| crystal | theory | remark | electron barrier from the first layer into the second [eV] |
|---|---|---|---|
| Ge0.96875Sn0.03125/In0.25Al0.625Ga0.125As0.75P0.25 heterostructure, strained to GaAs (001) | ML-HSE06 + SOC | this method failed a lab check | 0.20 |
| InP/In0.3125Ga0.6875As heterostructure, strained to GaAs (001) | ML-HSE06 + SOC | this method failed a lab check | -0.14 |
| Hg0.3125Zn0.6875S0.75Se0.25/ZnS0.8125Te0.1875 heterostructure, strained to Al0.875Ga0.125As (001) | ML-HSE06 + SOC | this method failed a lab check | 0.80 |
| Cd0.25Mg0.75S0.0625Se0.9375/AlP heterostructure, strained to GaAs (110) | ML-HSE06 + SOC | this method failed a lab check | -0.11 |
| In0.1875Al0.125Ga0.6875Sb/Al0.5Ga0.5Sb on AlSb(001) | ML-HSE06 + SOC | this method failed a lab check | 0.38 |
| GaAs0.5625Sb0.4375/In0.5Ga0.5As0.9375P0.0625 on InP(110) | ML-HSE06 + SOC | this method failed a lab check | -0.36 |
| GaP0.1875Sb0.8125/GaAs heterostructure, strained to In0.3125Ga0.6875Sb (001) | ML-HSE06 + SOC | this method failed a lab check | -0.52 |
| In0.5625Al0.4375P/In0.4375Al0.5625As0.125Sb0.875 heterostructure, strained to CdSe (110) | ML-HSE06 + SOC | this method failed a lab check | 0.63 |
| In0.3125Al0.125Ga0.5625P/Si0.625Ge0.375 on Si0.0625Ge0.9375(110) | ML-HSE06 + SOC | this method failed a lab check | -0.48 |
| In0.9375Al0.0625As0.5625P0.4375/CdS0.5625Se0.4375 heterostructure, strained to ZnTe (110) | ML-HSE06 + SOC | this method failed a lab check | 0.07 |
| Zn0.0625Mg0.9375S/Al0.875Ga0.125As0.3125P0.6875 heterostructure, strained to GaAs (001) | ML-HSE06 + SOC | this method failed a lab check | -0.47 |
| Ge/Zn0.75Mg0.25Se heterostructure, strained to GaAs (001) | ML-HSE06 + SOC | this method failed a lab check | 0.10 |
| InAs/Al0.125Ga0.875As0.125Sb0.875 heterostructure, strained to GaSb (110) | ML-HSE06 + SOC | this method failed a lab check | 0.83 |
| Hg0.5625Mg0.4375S/AlSb heterostructure, strained to AlP0.8125Sb0.1875 (001) | ML-HSE06 + SOC | this method failed a lab check | 0.68 |
| AlAs0.875P0.125/Zn0.0625Mg0.9375S0.8125Se0.1875 on AlAs(110) | ML-HSE06 + SOC | this method failed a lab check | 0.14 |
| In0.75Ga0.25As0.6875P0.3125/In0.1875Al0.75Ga0.0625As0.6875Sb0.3125 on GaAs(001) | ML-HSE06 + SOC | this method failed a lab check | 0.56 |
| In0.625Ga0.375As/In0.5Al0.4375Ga0.0625As heterostructure, strained to In0.5625Ga0.4375Sb (001) | ML-HSE06 + SOC | this method failed a lab check | 0.51 |
| ZnS0.1875Te0.8125/In0.3125Al0.375Ga0.3125As heterostructure, strained to GaAs0.0625Sb0.9375 (001) | ML-HSE06 + SOC | this method failed a lab check | -0.73 |
| ZnSe/In0.375Al0.625P heterostructure, strained to GaP (001) | ML-HSE06 + SOC | this method failed a lab check | -0.26 |
| Al0.5Ga0.5As/In0.3125Ga0.6875Sb heterostructure, strained to InP (001) | ML-HSE06 + SOC | this method failed a lab check | 0.01 |
| In0.625Ga0.375Sb/AlAs0.25Sb0.75 on GaAs(001) | ML-HSE06 + SOC | this method failed a lab check | 0.20 |
| GaSb/Al0.25Ga0.75As0.25Sb0.75 heterostructure, strained to InP (001) | ML-HSE06 + SOC | this method failed a lab check | -0.02 |
| AlAs0.5P0.5/In0.25Al0.75As0.375Sb0.625 heterostructure, strained to GaP (001) | ML-HSE06 + SOC | this method failed a lab check | -0.08 |
| Al0.5625Ga0.4375Sb/AlAs heterostructure, strained to InP (110) | ML-HSE06 + SOC | this method failed a lab check | -0.01 |